Approximate values from a learned model for real and hypothetical materials:

We ran ML-r2SCAN+rVV10 on InGeSe [R-3m] and found that its magnetic moment per atom is 0.000 Bohr magnetons per atom.
When SrYCr<sub>4</sub>Ni<sub>18</sub> [Amm2] is calculated with ML-r2SCAN, the magnetic moment per atom is 0.271 Bohr magnetons per atom.